Formula  Space group  Functional  Remark  Predicted direct gap Eg^dir [eV]
AgTeCN  R3m, no. 160  ML-hybrid DFT (HSE06)  -  2.93
TlLaHg₂Cl₈  P-1, no. 2  ML-r2SCAN+rVV10  -  3.24
K₂NpO₂I₄  C2/m, no. 12  ML-r2SCAN+U  -  1.18
Tl₃K₂RuO₆  C2/m, no. 12  ML-hybrid DFT (HSE06)  -  0.97
SrNd₂In₂O₇  F222, no. 22  ML-hybrid DFT (HSE06)  4f levels left out  4.00
NaMnBr5  P-1  ML-hybrid DFT (HSE06)  -  0.58
C₃₂H₁₆I₂As₈Sn  P-1, no. 2  ML-hybrid DFT (HSE06)  -  1.94
Tl₃AgCu₂Te₂S  Cmcm, no. 63  ML-r2SCANh  -  1.02
BaPbGe2O6  Fm-3m  ML-r2SCAN+U  -  2.15
YRhB₂O₆  P-1, no. 2  ML-DFT (r2SCAN)  -  2.04
SrSnAs2  I-42d  ML-hybrid DFT (HSE06)  -  1.05
K₂Te₂O₇  Imma, no. 74  ML-r2SCANh  -  2.48
Ti2SbAs2WF21  Imm2  ML-r2SCAN+U+rVV10  -  2.31
C₁₂H₃₄Cl₂Br₄O₂P₂Pt  P-1, no. 2  ML-hybrid DFT (HSE06)  -  4.11
NiCd₂NbSe₄  I-42m, no. 121  ML-DFT (r2SCAN)  -  0.45
Ba₇SnB₇IrSe₁₈  Amm2, no. 38  ML-hybrid DFT (HSE06)  -  2.35